Estimates for ideal, clean interfaces

Task: estimate the ML-estimated r2SCAN+rVV10 result for C40 TaGe2(0001) on tetragonal Sn(101).
Answer: W_sep 1.76 J/m²

Q: What does ML-estimated r2SCAN+rVV10 give for rhombohedral Sb(0001) on α-Li3N(11-20) (remark: this method failed a lab check: work of separation)?
A: The W_sep is 0.82 J/m².

Q: What does ML-estimated r2SCAN+rVV10 give for rock-salt KI(110) on c-BN(110)?
A: The W_sep is 0.28 J/m².

Task: estimate the ML-estimated r2SCAN+rVV10 result for orthorhombic ThSe2(001) on trigonal Sm2O2S(0001).
Answer: W_sep 0.98 J/m²